Machine-learning estimates, not calculations

Crystal, Theory, Remark, Result
Ca (110)/SnO2 (110) stack, estimated r²SCAN+rVV10, this method failed a lab check: work of separation, work of separation (WoS) 2.41 J/m²
TiB (001)/Mg2Si (110) stack, estimated r²SCAN+rVV10, this method failed a lab check: work of separation, work of separation (WoS) 2.57 J/m²
Cmcm BaPd(010) on P4/nmm NdOCl(001), estimated r²SCAN+rVV10, this method failed a lab check: work of separation, work of separation (WoS) 0.39 J/m²
BaSO4 (100) with a Pt (111) overlayer, estimated r²SCAN+rVV10, this method failed a lab check: a work of adhesion's change between two substrates, interfacial cleavage energy 0.52 J/m²
Zr3AlN (010)/Mo3Ge (100) stack, estimated r²SCAN+rVV10, -, work of separation (WoS) 3.95 J/m²
BaMoO3 (110)/Co2FeAl (110) stack, estimated r²SCAN+rVV10, -, work of separation (WoS) 1.9 J/m²
CoGa3 (111)/Se (10-10) stack, estimated r²SCAN+rVV10, this method failed a lab check: work of separation, work of separation (WoS) 1.18 J/m²
Imma BaAg2(121) on P4/nmm TaMoN(001), estimated r²SCAN+rVV10, -, work of separation (WoS) 1.16 J/m²
Cmcm CrB(111) on Pm-3m BaSnO3(100), estimated r²SCAN+rVV10, this method failed a lab check: work of separation, work of separation (WoS) 1.69 J/m²
C2/m TiO(001) on Pnma Cr3C(010), estimated r²SCAN+rVV10, -, work of separation (WoS) 3.84 J/m²
Ba2MgWO6 (111)/MgI2 (0001) stack, estimated r²SCAN+rVV10, -, work of separation (WoS) 0.36 J/m²
SnF3 (100)/HfPdSn (100) stack, estimated r²SCAN+rVV10, -, work of separation (WoS) 1.09 J/m²